Machine-learning estimates, not calculations

{"compound": "SiC", "space_group": "F-43m", "system": "-2 state of interstitial N, 3C", "method": "ML-predicted r2SCAN", "activation energy for migration [eV]": 2.12}
{"compound": "zinc-blende InP", "system": "nearest-neighbour configuration of As at a site normally held by In and the Zn_In substitutional defect", "method": "ML-predicted HSE06", "complex binding energy, As_In(+1) + Zn_In(-1) → As_In–Zn_In(0) [eV]": 0.33}
{"compound": "theta-Al2O3", "space_group": "C2/m", "system": "Na on Al's site next to interstitial Cl", "method": "estimated HSE06", "binding energy (Fermi level at the conduction band's bottom) [eV]": -0.22}
{"compound": "β-Ga2O3", "space_group": "C2/m", "system": "B on Ga's site next to Mo on Ga's site", "method": "estimated HSE06", "binding energy (positive if they attract) (between neutral defects) [eV]": 0.17}
{"compound": "wurtzite GaN", "system": "nearest-neighbour pair of the Sn-on-Ga substitution and Sr at a site normally held by Ga", "method": "ML-estimated HSE06", "binding energy (positive if they attract) (Fermi level at mid-gap) [eV]": 0.4}
{"compound": "polar orthorhombic HfO2", "system": "Ca_Hf-Be_i complex", "method": "ML-predicted HSE06", "remark": "shallow levels aren't counted", "transition level above valence band (0/-2) [eV]": 4.76}
{"compound": "zinc-blende GaAs", "system": "single Fe atom replacing Ga directly beside Sc occupying one Ga site", "method": "ML-HSE06", "remark": "shallow levels aren't counted", "transition level above valence band (0/-1) [eV]": 0.5}
{"compound": "CuAu-I ordered InGaAs2", "space_group": "P-4m2", "system": "Te substituting for As directly beside one Br atom in place of a host As atom, an ordered alloy", "method": "ML-HSE06", "remark": "shallow levels aren't counted", "ε(+3/+1) referenced to the valence band edge [eV]": 0.56}
{"compound": "InGaZnO4", "space_group": "P2/m", "system": "K-on-In substitution next to La substituting for Ga, an ordered alloy", "method": "ML-predicted HSE06", "remark": "shallow levels aren't counted", "location of ε(+1/0) above the valence band edge [eV]": 0.32}
{"compound": "quartz (SiO2)", "space_group": "P3221", "system": "nearest-neighbor pair of Ba replacing a Si atom and Al in place of one Si atom", "method": "ML-estimated HSE06", "remark": "shallow levels aren't counted", "+2/+1 transition level relative to the CBM (downward) [eV]": 7.56}
{"compound": "zinc-blende ZnS", "space_group": "F-43m", "system": "interstitial H and the As-on-S substitution side by side", "method": "ML-predicted HSE06", "binding energy of the neutral pair [eV]": 3.17}
{"compound": "monoclinic ZrO2", "system": "Y substituting for Zr paired with Na on the Zr sublattice at nearest-neighbour distance", "method": "ML-estimated HSE06", "remark": "shallow levels aren't counted", "position of the -2/-4 level above the VBM [eV]": 1.96}
{"compound": "diamond cubic Si", "system": "complex of Co in place of one Si atom and a C interstitial", "method": "ML-estimated HSE06", "complex binding energy with E_F at the conduction band's bottom [eV]": 1.34}
{"compound": "hafnon, HfSiO4", "system": "interstitial As in charge state +5", "method": "surrogate r2SCAN", "kinetic barrier to long-range diffusion [eV]": 1.52}
{"compound": "hexagonal GeO2", "system": "Mg on Ge's site next to interstitial N", "method": "ML-estimated HSE06", "binding energy, neutral complex from neutral partners [eV]": 3.15}
{"compound": "MgO", "system": "+3 state of substitutional Cl on the O sublattice diffusing with a O vacancy, rock-salt", "method": "ML-r2SCAN", "migration barrier [eV]": 2.4}